ML estimates for possibly hypothetical materials:

[ML-DFT-r2SCAN] RbZnAg4Sn7F2 (#65): zero-point vibrational energy = 20 meV atom⁻¹
[ML-DFT-r2SCAN] W2Si3As3S4 (#147): zero-point vibrational energy = 49 meV atom⁻¹
[ML-r²SCAN+rVV10] Rb2Pt3O4 (#69): zero-point vibrational energy = 50 meV atom⁻¹
[ML-DFT-r2SCAN] La5Nb2O12 (#12): zero-point vibrational energy = 56 meV atom⁻¹
[ML-DFT-r2SCAN] Fe6CoRh2 (I4/mmm): zero-point vibrational energy = 39 meV atom⁻¹
[ML-r²SCAN+rVV10] Ag2Ga2TeS3 (C2): zero-point vibrational energy = 32 meV atom⁻¹
[ML-r²SCAN+rVV10] CaGa2I6 (R3): zero-point vibrational energy = 19 meV atom⁻¹
[ML-DFT-r2SCAN] BaSbO2Cl (#1): zero-point vibrational energy = 43 meV atom⁻¹
[ML-DFT-r2SCAN] Pt2Ir (#62): zero-point vibrational energy = 23 meV atom⁻¹
[ML-DFT-r2SCAN] Na2Ca3Sb2F14 (#199): zero-point vibrational energy = 44 meV atom⁻¹
[ML-r²SCAN+U] ErAlO3 (#62): zero-point vibrational energy = 75 meV atom⁻¹
[ML-DFT-r2SCAN] ordered Zn0.5Cd0.5SiSbAs (#11): zero-point vibrational energy = 33 meV atom⁻¹
[ML-DFT-r2SCAN] Gd3GaO (P4/mbm): zero-point vibrational energy = 28 meV atom⁻¹
[ML-DFT-r2SCAN] Hf9Fe3Mo4O30 (#186): zero-point vibrational energy = 68 meV atom⁻¹
[ML-DFT-r2SCAN] LiSr2SbH2 (#4): zero-point vibrational energy = 71 meV atom⁻¹
[ML-DFT-r2SCAN] Rb7CaSbTe3 (#71): zero-point vibrational energy = 14 meV atom⁻¹